PbZrxTi1−xO3 (x = 0.25)/BaTiO3 heterojunction, (001) orientation, at the in-plane lattice constant of SrSnO3; an ML model of a dielectric-dependent hybrid + spin-orbit coupling (remark: this method failed a lab check); electron barrier from the first layer into the second 0.00 eV